These calculated values have been blurred a little, so none is exact.

When migration of the N interstitial in monoclinic HfO₂ (q=+3) is treated with approximate r2SCAN meta-GGA, the migration barrier (within the (1 0 0) plane) is about 1.70 eV.
System: Se_N at the In₀.₂₅Ga₀.₇₅N/GaN(0001) interface (incorporated dose: 2.85x10^14 at/cm2); functional: approximate r2SCAN meta-GGA; segregation energy (from the interior of In0.25Ga0.75N): about -0.10 eV.
For reference, the approximate HSE06 + spin-orbit coupling segregation energy from the bulk for the S-for-Si substitution at plane 1, site 1 (4-fold coordinated by Si) in a-Ti₀.₃₃Si₀.₆₇-on-Si contact sample 2 is -1.60 eV.
Next is the crystalline Ru₃Hf/a-HfO₂ interface (remark: a learned potential made the glass), where approximate r2SCAN meta-GGA puts the unrelaxed work of separation at about 2.84 J/m².
Q: What is the approximate PBE0 binding energy (positive if they attract) (F_O(-1) + Ga_Al(0) → F_O–Ga_Al(-1)) for F on O's site next to Ga on Al's site in theta-Al2O3 (C2/m)? A: 1.63 eV.
For reference, the approximate HSE06 hybrid DFT segregation energy (from the interior of In0.5Al0.5As) for the In₀.₅Al₀.₅As/InP(001) heterojunction with an interfacial Cl interstitial (incorporated dose: 1.43x10^14 at/cm2) (remark: a nearly equal site gives another shift) is 0.1 eV.
[approximate LDA (VASP, on a learned potential's structure, mesh ang: 32)] The segregation energy per defect for a Σ3(111) grain boundary in Rh with Cl in hole 1 is -1.8 eV.
